Estimated by a model fitted to DFT

According to ML-hybrid DFT (HSE06), Si on La's site next to Zn on Al's site in rhombohedral LaAlO3 (space group R-3c) (remark: shallow levels aren't counted) has a transition level ε(2+/+) measured from the VBM of 0.49 eV.
At the estimated hybrid DFT (HSE06) level, Ca_i migration in 4H-SiC (doubly positive) shows a migration barrier of 2.48 eV.
According to ML-hybrid DFT (HSE06), the N_O–N_i center in m-ZrO2 has an association energy (> 0 is attractive) for EF at the CBM of -0.41 eV.
According to ML-estimated hybrid DFT (HSE06), the Be_Hf–Fe_i center in baddeleyite-type HfO2 has an association energy (> 0 is attractive) for Be_Hf²⁻ + Fe_i⁺ → (Be_Hf–Fe_i)⁻ of 1.82 eV.
At the surrogate hybrid DFT (HSE06) level, the Ga_Al–I_N center in aluminum nitride AlN shows an association energy (> 0 is attractive) for Ga_Al⁰ + I_N⁰ → (Ga_Al–I_N)⁰ of 0.48 eV.
According to ML-predicted hybrid DFT (HSE06), the Ta_Ga–Li_i center in monoclinic Ga2O3 has an association energy (> 0 is attractive) for Ta_Ga²⁺ + Li_i⁺ → (Ta_Ga–Li_i)³⁺ of -0.7 eV.
At the ML-hybrid DFT (HSE06) level, the Ba_Al–Cl_i center in θ-Al2O3 shows an association energy (> 0 is attractive) for Ba_Al⁻ + Cl_i⁰ → (Ba_Al–Cl_i)⁻ of 0.67 eV.
According to ML-predicted DFT (r2SCAN), Cr_i migration in α-quartz SiO2 (triply positive) has a migration barrier of 0.51 eV.
According to surrogate DFT (r2SCAN), the silver–vacancy pair moving on the germanium sublattice in Ge (singly positive) has a migration barrier of 0.98 eV.
At the estimated DFT (r2SCAN) level, Mo migration by the interstitial mechanism in ZnTe (space group F-43m) (zinc-blende, charge +3) shows a migration barrier of 1.39 eV.
According to ML-estimated hybrid DFT (HSE06), the W_Ga–Y_Ga center in gallium nitride GaN has an association energy (> 0 is attractive) for EF at the CBM of 0.22 eV.
At the ML-estimated hybrid DFT (HSE06) level, the Li_Be–Sr_Be center in wurtzite BeO (space group P63mc) shows an association energy (> 0 is attractive) for Li_Be⁰ + Sr_Be²⁺ → (Li_Be–Sr_Be)²⁺ of 0.82 eV.
According to ML-predicted DFT (r2SCAN), As_i migration in orthorhombic YF3 (singly negative) has a migration barrier of 0.57 eV.
According to surrogate hybrid DFT (HSE06), the Ge_B–S_N center in c-BN has an association energy (> 0 is attractive) for Ge_B⁺ + S_N⁺ → (Ge_B–S_N)²⁺ of -1.54 eV.
According to ML-hybrid DFT (HSE06), the As_C–Sc_C center in diamond (C) (remark: shallow levels aren't counted) has a transition level ε(2+/+) measured from the VBM of 0.87 eV.
At the surrogate hybrid DFT (HSE06) level, Al on La's site next to interstitial Ni in hexagonal La2O3 (space group P-3m1) (remark: shallow levels aren't counted) shows a transition level ε(+/0) measured from the VBM of 2.96 eV.
At the ML-estimated hybrid DFT (HSE06) level, a vacancy of Ge next to interstitial Cu in rutile GeO2 (space group P42/mnm) shows an association energy (> 0 is attractive) for V_Ge⁻ + Cu_i²⁺ → (V_Ge–Cu_i)⁺ of 3.72 eV.
At the ML-hybrid DFT (HSE06) level, interstitial Fe next to interstitial Si in diamond cubic Si (space group Fd-3m) shows an association energy (> 0 is attractive) for neutral pair from neutral constituents of 1.55 eV.
At the ML-estimated DFT (r2SCAN) level, S_i migration in gallium arsenide GaAs (singly positive) shows a migration barrier of 1.06 eV.
According to surrogate hybrid DFT (HSE06), the Fe_i–H_i center in zinc oxide ZnO (remark: shallow levels aren't counted) has a transition level ε(2+/+) measured from the VBM of 1.88 eV.
According to ML-hybrid DFT (HSE06), Si migration by the vacancy mechanism in In2O3 (space group Ia-3) (bixbyite, on O's site, paired with a vacancy of O, charge 0) has a migration barrier of 2.64 eV.
At the ML-predicted DFT (r2SCAN) level, I migration by the interstitial mechanism in ZnS (space group F-43m) (zinc-blende, charge -1) shows a migration barrier of 0.98 eV.
According to estimated hybrid DFT (HSE06), the Be_Ge–In_Ge center in zinc-blende Si0.5Ge0.5 (an ordered alloy) has an association energy (> 0 is attractive) for Be_Ge²⁻ + In_Ge⁻ + 2 h⁺ → (Be_Ge–In_Ge)⁻ of 0.1 eV.